Estimates, from a fitted model

Table. ML-estimated thermal conductivity [W/(m K)].
Ga1.95Cu0.01Te2.99: 1.95
ZnAsTe3: 0.87
CeRu4Ge12: 2.71
Rb4PtCl8: 0.62
Ca0.19Sr0.81F2: 3.58
Li9Se3.5N0.5: 2.36
CaBi2Se2O2: 1.06
Gd3AlTe6: 0.78